Machine-learning estimates, not calculations

We ran ML-estimated r2SCAN+rVV10 on the AgMg(110)–MgWO$_4$(010) (wolframite structure) interface (remark: this method failed a lab check: a work of adhesion's change between two substrates) and found that its ideal work of separation is 0.7 J/m^2.
We ran ML-estimated r2SCAN+rVV10 on the TaNi$_2$(110) [I4/mmm]/Hf$_2$S(0001) [P6$_3$/mmc] interface and found that its ideal work of separation is 4.4 J/m^2.
We ran ML-estimated r2SCAN+rVV10 on the GeO$_2$(10$\bar{1}$0) [P3$_1$21]/Sr$_3$V$_2$O$_8$(0001) [R$\bar{3}$m] interface and found that its ideal work of separation is 1.8 J/m^2.
We ran ML-estimated r2SCAN+rVV10 on Au(111) on Na2O(110) (antifluorite structure) (remark: this method failed a lab check: a work of adhesion's change between two substrates) and found that its ideal work of separation is 0.9 J/m^2.
When the Sb(0001) [R$\bar{3}$m]/Tm$_2$O$_2$S(0001) [P$\bar{3}$m1] interface is calculated with ML-estimated r2SCAN+rVV10 (remark: this method failed a lab check: work of separation), the ideal work of separation is 0.4 J/m^2.
We ran ML-estimated r2SCAN+rVV10 on I41md NbAs(001) on R-3m Pt3Te4(0001) and found that its ideal work of separation is 2.4 J/m^2.
When the Au(111)–CaTiO$_3$(100) (orthorhombic perovskite structure) interface is calculated with ML-estimated r2SCAN+rVV10 (remark: this method failed a lab check: a work of adhesion's change between two substrates), the ideal work of separation is 0.6 J/m^2.
We ran ML-estimated r2SCAN+rVV10 on P-3m1 Ni2In3(01-11) on I41/amd YSi2(103) and found that its ideal work of separation is 1.7 J/m^2.
When the PtSb(10$\bar{1}$0) [P6$_3$/mmc]/Na(110) [Im$\bar{3}$m] interface is calculated with ML-estimated r2SCAN+rVV10, the ideal work of separation is 1.4 J/m^2.
When the HfMo$_2$(100) [Fd$\bar{3}$m]/InGaAs$_2$(100) [P$\bar{4}$m2] [zincblende (110)] interface is calculated with ML-estimated r2SCAN+rVV10 (remark: this method failed a lab check: work of separation), the ideal work of separation is 3.3 J/m^2.
When the MnPt(101) [P4/mmm]/Ti$_2$N(110) [P4$_2$/mnm] interface is calculated with ML-estimated r2SCAN+rVV10, the ideal work of separation is 3.8 J/m^2.
We ran ML-estimated r2SCAN+rVV10 on the BeO(10$\bar{1}$0) [P6$_3$mc]/NaErS$_2$(0001) [R$\bar{3}$m] interface and found that its ideal work of separation is 0.4 J/m^2.
We ran ML-estimated r2SCAN+rVV10 on the PtSn(10$\bar{1}$0) [P6$_3$/mmc]/K$_2$PdCl$_4$(100) [P4/mmm] interface (remark: this method failed a lab check: work of separation) and found that its ideal work of separation is 0.4 J/m^2.
We ran ML-estimated r2SCAN+rVV10 on the Co$_2$Si(100) [Pnma]/CrB$_4$(100) [Pnnm] interface and found that its ideal work of separation is 5.4 J/m^2.
When the KBr(100) [Fm$\bar{3}$m]/CrSi$_2$(10$\bar{1}$0) [P6$_2$22] interface is calculated with ML-estimated r2SCAN+rVV10, the ideal work of separation is 0.7 J/m^2.
When the YMg(111) [Pm$\bar{3}$m]/C(111) [Fd$\bar{3}$m] interface is calculated with ML-estimated r2SCAN+rVV10 (remark: this method failed a lab check: work of separation), the ideal work of separation is 4.4 J/m^2.
We ran ML-estimated r2SCAN+rVV10 on the NdCd(110) [Pm$\bar{3}$m]/ScAs(100) [Fm$\bar{3}$m] interface and found that its ideal work of separation is 1.5 J/m^2.
We ran ML-estimated r2SCAN+rVV10 on the TaSi$_2$(10$\bar{1}$0) [P6$_4$22]/PdSb$_2$(110) [Pa$\bar{3}$] interface and found that its ideal work of separation is 2.6 J/m^2.
When P63/mmc BaAgP(10-10) on Pnma BaH2(011) is calculated with ML-estimated r2SCAN+rVV10, the ideal work of separation is 0.7 J/m^2.
When the MgBr$_2$(0001) [P$\bar{3}$m1]/NaI(100) [Fm$\bar{3}$m] interface is calculated with ML-estimated r2SCAN+rVV10, the ideal work of separation is 0.2 J/m^2.
We ran ML-estimated r2SCAN+rVV10 on the Ti$_2$N(110) [P4$_2$/mnm]/AlN(11$\bar{2}$0) [P6$_3$mc] interface (remark: this method failed a lab check: work of separation) and found that its ideal work of separation is 2.6 J/m^2.
We ran ML-estimated r2SCAN+rVV10 on P4mm PbTiO3(100) on C2/m Y2Si2O7(010) and found that its ideal work of separation is 2 J/m^2.
When the TaC(100) [Fm$\bar{3}$m]/Xe(111) [Fm$\bar{3}$m] interface is calculated with ML-estimated r2SCAN+rVV10 (remark: this method failed a lab check: work of separation), the ideal work of separation is 0.3 J/m^2.
We ran ML-estimated r2SCAN+rVV10 on the PdAs$_2$(110) [Pa$\bar{3}$]/Cu$_2$SnTe$_3$(010) [Imm2] interface and found that its ideal work of separation is 1 J/m^2.
When the SmRh(110) [Pm$\bar{3}$m]/ZnP$_2$(001) [P4$_3$2$_1$2] interface is calculated with ML-estimated r2SCAN+rVV10 (remark: this method failed a lab check: work of separation), the ideal work of separation is 1.9 J/m^2.
We ran ML-estimated r2SCAN+rVV10 on the CuAu$_3$(110) [Pm$\bar{3}$m]/BaO(100) [Fm$\bar{3}$m] interface (remark: this method failed a lab check: work of separation) and found that its ideal work of separation is 1.3 J/m^2.
We ran ML-estimated r2SCAN+rVV10 on Li(110) on Li2O(111) (antifluorite structure) (remark: this method failed a lab check: a work of adhesion's change between two substrates) and found that its ideal work of separation is 0.4 J/m^2.
We ran ML-estimated r2SCAN+rVV10 on the NbSe$_2$(0001) [P6$_3$/mmc]/Cu$_2$HgSiTe$_4$(001) [I$\bar{4}$2m] interface (remark: this method failed a lab check: work of separation) and found that its ideal work of separation is 0.4 J/m^2.
We ran ML-estimated r2SCAN+rVV10 on Fm-3m Co2FeAl(111) on Fd-3m LaRu2(111) and found that its ideal work of separation is 3.4 J/m^2.
When the SnS$_2$(0001) [P$\bar{3}$m1]/MgBe$_2$N$_2$(0001) [P$\bar{3}$m1] interface is calculated with ML-estimated r2SCAN+rVV10, the ideal work of separation is 0.4 J/m^2.
When the ScPd$_3$(100) [Pm$\bar{3}$m]/Ge$_3$N$_4$(10$\bar{1}$0) [P31c] interface is calculated with ML-estimated r2SCAN+rVV10 (remark: this method failed a lab check: work of separation), the ideal work of separation is 2.8 J/m^2.
When P63/mmc Pt2Si3(0001) on P63/mmc Mg(10-10) is calculated with ML-estimated r2SCAN+rVV10, the ideal work of separation is 2.3 J/m^2.